Estimates, from a fitted model

Each compound, then its ML-estimated elastic constant c12 [gigapascals]
Ga₀.₈Pd₅.₈₁₄₄Co₀.₅₀₅₆Nb₀.₈₈ is 159
Ti₀.₄₁Ni₁.₅₉ is 146
Co₂HoC₂N is 124
Li₀.₉₆Na₀.₀₄Ni₀.₄Al₀.₁Co₀.₅O₂ is 89
PdRuCr is 158
Zr₀.₇Hf₀.₃N₁.₃₃ is 122
NbN2 [P6/mmm] is 142
Hg₉CdTl₆Te₁₃ is 18.3
Li₃Te is 17.1
Pt(TeO4)2 [P213] is 66
NaErF₄ (sodium erbium tetrafluoride) is 45.2
Br2I3Na3Pd is 9.9
BiS₄As is 13.3
SnSc₂ is 56
TaB₁₂ is 148
Pt₂AlV is 161